Surrogate-model predictions

At the surrogate r2SCAN+rVV10 level, Fdd2 Y3Ge5(001) on I4/mmm Ba3In2O6(001) (remark: this method failed a lab check: work of separation) shows a work of interfacial separation of 0.7 J/m².

According to surrogate r2SCAN+rVV10, Ce(001)/MgWO4(010) (wolframite type) (remark: this method failed a lab check: a work of adhesion's change between two substrates) has a work of separation (WoS) of 2 J/m².

According to surrogate r2SCAN+rVV10, NiAl(110) on ZnO(11−20) (wurtzite structure) (remark: this method failed a lab check: a work of adhesion's change between two substrates) has a work of separation (WoS) of 1.5 J/m².

According to surrogate r2SCAN+rVV10, Au(100) with a Ti3AlN(100) overlayer has a work of interfacial separation of 3.8 J/m².

According to surrogate r2SCAN+rVV10, LaTe(100) with a cubic TaN(100) overlayer has a work of interfacial separation of 1.4 J/m².

According to surrogate r2SCAN+rVV10, Fm-3m Rh(100) on Fm-3m HoN(100) (remark: this method failed a lab check: work of separation) has a work of interfacial separation of 2.8 J/m².

At the surrogate r2SCAN+rVV10 level, R-3m LiPb(11-20) on Pmc21 InGaN2(010) [wurtzite (10-10)] (remark: this method failed a lab check: work of separation) shows a work of interfacial separation of 1.5 J/m².

According to surrogate r2SCAN+rVV10, Nb3Au(110) with an YPt2(110) overlayer has a work of interfacial separation of 4.6 J/m².

At the surrogate r2SCAN+rVV10 level, FeRh(100) with a Mo3Ga(100) overlayer shows a work of interfacial separation of 4.7 J/m².

According to surrogate r2SCAN+rVV10, Fm-3m CaO(100) on P42/mnm SnO2(100) has a work of interfacial separation of 0.6 J/m².

At the surrogate r2SCAN+rVV10 level, BaMg2P2(0001) with a Sb(0001) overlayer (remark: this method failed a lab check: work of separation) shows a work of interfacial separation of 0.6 J/m².

At the surrogate r2SCAN+rVV10 level, Mo3B2(201) with a Ti3InN(110) overlayer shows a work of interfacial separation of 4.6 J/m².

At the surrogate r2SCAN+rVV10 level, BiOF(001) with a Ti5Si3(10-10) overlayer (remark: this method failed a lab check: work of separation) shows a work of interfacial separation of 2.5 J/m².

According to surrogate r2SCAN+rVV10, PdCoO2(01-12) with a Nb3B2(100) overlayer has a work of interfacial separation of 3.6 J/m².

According to surrogate r2SCAN+rVV10, Ba4Ta2O9(10-10) with a CoSn2(101) overlayer (remark: this method failed a lab check: work of separation) has a work of interfacial separation of 0.4 J/m².

According to surrogate r2SCAN+rVV10, YGe(001) with a TiGa3(001) overlayer has a work of interfacial separation of 2.1 J/m².

At the surrogate r2SCAN+rVV10 level, SiO2(100) (P41212) with a Mo3Si(110) overlayer (remark: this method failed a lab check: work of separation) shows a work of interfacial separation of 3.1 J/m².

At the surrogate r2SCAN+rVV10 level, BaS(100) with a Te(10-10) overlayer shows a work of interfacial separation of 0.4 J/m².

According to surrogate r2SCAN+rVV10, F-43m YNiBi(110) on Fm-3m CdO(100) has a work of interfacial separation of 1.7 J/m².

According to surrogate r2SCAN+rVV10, RbI(100) with a MgTe2(100) overlayer has a work of interfacial separation of 0.3 J/m².

At the surrogate r2SCAN+rVV10 level, CsN3(110) with a TaB(111) overlayer (remark: this method failed a lab check: work of separation) shows a work of interfacial separation of 0.4 J/m².

At the surrogate r2SCAN+rVV10 level, SrMg2N2(0001) with a cubic ZrO2(111) overlayer shows a work of interfacial separation of 1.8 J/m².

At the surrogate r2SCAN+rVV10 level, W2C(111) with a CoPt(001) overlayer shows a work of interfacial separation of 4.7 J/m².

At the surrogate r2SCAN+rVV10 level, ZrCoBi(110) with a Zn2SnO4(010) [spinel (110)] overlayer shows a work of interfacial separation of 3.2 J/m².